Machine-learning estimates

Calculations on HfGe2(010) on top of OsAl2(001) with ML-r2SCAN+rVV10 with HSE06 band edges (remark: this method failed a lab check) yield an n-type Schottky barrier of 0.38 eV.

Calculations on the interface of SrSnO3 with SrHf0.75Sn0.25O3 grown on SrHfO3(001) with an ML model of a dielectric-dependent hybrid + SOC (remark: this method failed a lab check) yield a conduction band offset of SrHf0.75Sn0.25O3 with respect to SrSnO3 of 2.61 eV.

Calculations on Nb4B3TeS2 (P21/m, #11) with ML-r²SCAN yield a formation enthalpy of -0.90 eV/atom.

Calculations on the HfTe2–ML WSe2 interface with ML-r2SCAN+rVV10 with HSE06 band edges (remark: this method failed a lab check) yield an n-type Schottky barrier of 1.35 eV.

Calculations on Ag vacancy (V_Ag) diffusion in BaSi7Ag6Sn (C2, #5) (path: the easiest) with ML-r2SCAN on a learned potential's paths yield an E_mig of 0.61 eV.

Calculations on a Re3Pb electrode on amorphous Al2O3 with ML-r²SCAN (remark: a learned potential made the glass) yield a work of adhesion Wad for rigid separation of 0.22 J m⁻².

With ML-r²SCAN, we obtain for Na2TiVNiAgO7 (R3m) an estimated band gap of 1.35 eV.

With ML-r2SCAN+rVV10 with HSE06 band edges, we obtain for Cr(110) on YAlO3(001) (orthorhombic perovskite structure) an n-type Schottky barrier of 2.86 eV.

Calculations on CsKCaI3Br (Pnma, #62) with ML-r²SCAN yield an ε_elec from r2SCAN of 2.96.

With ML-HSE06, we obtain for Bi4W6O23F (Pc, #7) a formation enthalpy of -1.87 eV/atom.

With ML-r²SCAN, we obtain for the neutral V_N defect in MgScHfN3 (P3112, #151) (N-rich) an energy of formation of 3.69 eV.

Calculations on a crystalline Cu3ScN4 electrode on amorphous HfO2, interfacial oxygen 2 nm⁻² with ML-r²SCAN (remark: a learned potential made the glass) yield a work of adhesion Wad for rigid separation of 3.02 J m⁻².

With ML-HSE06, we obtain for C4H8MoNO3S2 (P21) an estimated band gap of 3.09 eV.

With ML-r2SCAN+rVV10 with HSE06 band edges, we obtain for P4/nmm LaCuOS(001) on Fm-3m NaF(100) a valence band offset of LaCuOS with respect to NaF of 4.86 eV.

Calculations on the Sn_In defect in Ba2BiInSe5 (Cmc21, #36) with ML-r2SCAN+rVV10 with HSE06 band edges (remark: further charges may be stable) yield a trap level Et − Ev (+1/0) of 1.32 eV.

With ML-r²SCAN, we obtain for amorphous SiO2/HfO2 with an oxide layer of 75% W and 25% Te (remark: a learned potential made the glass; this method failed a lab check; the HfO2 is largely crystalline) a Vth change of -0.541 V.